β-NaFeO2-type InLiS2, V_S center, at the defect's most favorable μ limit | ML-r2SCAN with HSE06 band edges (remark: further charges may be stable) | formation energy with Fermi level in mid gap: 1.21 eV
C6H5CuN4O2S in P21/c, Mn on C's site, in the growth that favours it most | ML-r2SCAN with HSE06 band edges (remark: further charges may be stable) | formation energy with Fermi level in mid gap: 1.92 eV